{"compound": "(1 1 0)-oriented SnP4O12 surface", "space_group": "Pbcn, No. 60", "method": "ML-r2SCAN", "surface energy [J/m²]": 0.7}
{"compound": "(10-10)-oriented KTi2CO2 surface", "space_group": "P6_3/mmc, No. 194", "method": "ML-r2SCAN", "surface energy [J/m²]": 0.9}